{"compound": "film of Zn₃Al on a-SiO₂", "method": "ML-DFT-r2SCAN", "remark": "a learned potential made the glass; this method failed a lab check", "effective metal work function [eV]": 4.03}
{"compound": "film of Fe₃Cd on a-ZrO₂", "method": "ML-DFT-r2SCAN", "remark": "a learned potential made the glass; this method failed a lab check", "effective metal work function [eV]": 3.97}